# Surrogate-model predictions for real and hypothetical materials (not calculations)

CuLiP2S6 (P4_2/m, No. 84) / ML-r²SCAN+rVV10 / effective mass (holes) 2.60 m_0
GeSi4F2Br (C2/m) / ML-r²SCAN+rVV10 / predicted band gap E_g 1.18 eV
Au2Te2Se (C2/m, No. 12), (20-1) face / ML-r²SCAN+rVV10 / γ_surf 0.27 J m-2
CsRbPuS3 (cesium rubidium plutonium sulfide) (C2/c, No. 15) / ML-r²SCAN+rVV10 / heat of formation -1.68 eV/atom
Zn3Mg2SeS4 (I-4m2, No. 119), (114) face, from the bulk band edges / ML-r²SCAN / ionization potential (IP) 6.36 eV
Ti5Ga2B8 (titanium gallium boride) (P-6m2, No. 187) / ML-GGA-PBEsol / modulus of elasticity in shear 155 GPa
La5NbN6 (C2/m), (20-1) surface / ML-BEEF-vdW, on RPBE's structures / adsorption energy ΔE_H calculated with the BEEF-vdW functional -0.51 eV
C (P6_3/mmc, No. 194), dilute Au impurity / ML-r²SCAN+rVV10 / dissolution energy from the elemental solute 7.25 eV
I4/mmm MoSi2(101) on Fm-3m MgO(100) / ML-r²SCAN+rVV10 with HSE06 band edges (remark: this method failed a lab check) / E_c − E_F at the interface 3.69 eV
Pd5SiP8 (F-43m, No. 216) / ML-r²SCAN / heat of formation -0.27 eV/atom
C14H14ClNO6 (P-1, No. 2) / ML-r²SCAN+rVV10 / modulus of elasticity in shear 6.1 GPa
intermetallic Ti5GaCa4 (P4/mmm, No. 123) / ML-r²SCAN / free-carrier plasma frequency 2.09 eV
Sr3Ni2Cu2Sb4 (strontium nickel copper antimonide) (P-3m1, No. 164) / ML-HSE / predicted band gap E_g 0.00 eV
Ti(0001) on KTaO3(110) (cubic perovskite structure) / ML-r²SCAN+rVV10 with HSE06 band edges / E_c − E_F at the interface -0.36 eV
KTaO3/SrSnO3 heterojunction (substrate: SrSn0.5Ti0.5O3(001)) / an ML model of a dielectric-dependent hybrid + spin-orbit coupling (remark: this method failed a lab check) / VBO (KTaO3 − SrSnO3) 0.47 eV
LaSCl (P4/nmm), (211) surface / ML-r²SCAN+rVV10 / ionization potential (IP) 6.01 eV
MgFe6Ge6 (Immm), (001) surface / ML-r²SCAN / γ_surf 1.36 J m-2
BeSb (beryllium antimonide) (Pbca, No. 61), (111) face / ML-r²SCAN+rVV10 / γ_surf 0.67 J m-2
Na2Zn3F8 (sodium zinc fluoride) (C2/m, No. 12), (001) face / ML-r²SCAN / ionization potential (IP) 7.19 eV
Li2O2 (P63/mmc), at 300 K / ML-r²SCAN / isotopically pure lattice thermal conductivity 6.9 W/m·K
La4Al2O (Fd-3m) / ML-r²SCAN / predicted band gap E_g 0.00 eV
intermetallic Ti3Ga3Co15Pt4 (Immm, No. 71), (001) face / ML-r²SCAN / workfunction 4.76 eV
intermetallic Zn5Al4 (P6_3/mcm, No. 193) / ML-r²SCAN / modulus of elasticity in shear 27.2 GPa
CaGa2S4 (calcium gallium sulfide) (Fddd, No. 70), Ga(Ca) defect / ML-r²SCAN with HSE06 band edges (remark: further charges may be stable) / (0/-) defect level above the top of the valence band 1.52 eV
SrTe2Se3O12 (Pnma, No. 62), Sr(i) defect / ML-r²SCAN with HSE06 band edges (remark: further charges may be stable) / (+/0) defect level above the top of the valence band 2.64 eV
amorphous SiO2/HfO2 with a mixed-oxide dipole layer (50% In, 50% Tm) / ML-r²SCAN (remark: a learned potential made the glass; this method failed a lab check; the HfO2 is largely crystalline) / V_th shift -0.167 V
1L InSe/Os(10-10) / ML-r²SCAN+rVV10 / unrelaxed work of adhesion 3.60 J m-2
Y2VO8As (I-4m2, No. 119) / ML-r²SCAN / predicted band gap E_g 3.75 eV
a-Al0.6B0.4O1.5/4H-SiC heterojunction / ML-r²SCAN with hybrid band edges (remark: a learned potential made the glass; this method failed a lab check) / electron barrier height 1.74 eV
BaCu2Ga4 (Immm) / ML-r²SCAN / bulk modulus K 67 GPa
Tl(0001) on a Ta3N5(110) substrate / ML-r²SCAN+rVV10 (remark: this method failed a lab check) / work of separation 0.72 J m-2
germanium-antimony-selenium glass (12 at.% Ge, 6 at.% Sb and 82 at.% Se) / ML-r²SCAN+rVV10 (remark: a learned potential made the glass) / Young's modulus of elasticity 13.3 GPa